{"compound": "cubic Co₆Rh₇Al₁₆ intermetallic", "space_group": "Fm3̄m", "method": "ML-r2SCAN", "ρ_calc [g/cm³]": 6.52}
{"compound": "monoclinic gallium fluoride (Ga₂F₃)", "space_group": "C2/m", "method": "ML-r2SCAN", "average sound speed v_avg [km s⁻¹]": 2.42}
{"compound": "hexagonal Ti₆BBi₂", "space_group": "P6̄2m", "method": "ML-r2SCAN", "ρ_calc [g/cm³]": 7.56}
{"compound": "tetragonal LaAu₂Ag₂ intermetallic", "space_group": "P4/nmm", "method": "ML-r2SCAN", "estimated band-gap energy (incl. SOC) [eV]": 0.00}
{"compound": "tetragonal Nb₂InSn₂P₃Se₁₆", "space_group": "P4̄2₁m", "method": "ML-r2SCAN+rVV10", "hole density-of-states effective mass [mₑ]": 5.0}
{"compound": "monoclinic Ta₂SiPo₂As₂Ir₂", "space_group": "C2", "system": "for T = 300 K", "method": "ML-r2SCAN", "thermal-conductivity-weighted median phonon group velocity [km s⁻¹]": 1.98}
{"compound": "ZrCuSiAs-type CaFeAsF", "method": "ML-r2SCAN shifted to the HSE06 gap", "RI (long-wavelength limit)": 3.36}
{"compound": "monoclinic C₈F₁₆Br₂S₂Se", "space_group": "C2/c", "method": "ML-r2SCAN + SOC", "VB spin-splitting coefficient α [eV Å]": 0.0000}